Surrogate-model predictions

Calculations on a Ru2B3(10-10)/Ti3InN(110) stack with ML-estimated r²SCAN+rVV10 yield a work of separation of 5.52 J m-2. Calculations on a ruthenium aluminide (111)/aluminum arsenide (111)A stack with ML-estimated r²SCAN+rVV10 (remark: this method failed a lab check: work of separation) yield a work of separation of 4.17 J m-2. Calculations on a chromium tetraboride (100)/Zr2InN(0001) stack with ML-estimated r²SCAN+rVV10 yield a work of separation of 5.67 J m-2. With ML-estimated r²SCAN+rVV10, we obtain for an indium vanadate (010)/barium molybdate (101) stack a work of separation of 0.57 J m-2. Calculations on a Nb6C5(11-1)/tantalum nitride (10-10) (P-6m2) stack with ML-estimated r²SCAN+rVV10 yield a work of separation of 2.51 J m-2. With ML-estimated r²SCAN+rVV10, we obtain for P4/mbm YB4(001) on P213 PdGa(110) a work of separation of 2.96 J m-2. With ML-estimated r²SCAN+rVV10, we obtain for a zirconium monosilicide (001)/yttrium orthoaluminate (100) stack (remark: this method failed a lab check: work of separation) a work of separation of 2.07 J m-2. Calculations on the nickel(001)/tungsten dioxide (100) interface with ML-estimated r²SCAN+rVV10 (remark: this method has passed no lab check, and failed one on pairs that react) yield a work of separation of 2.59 J m-2.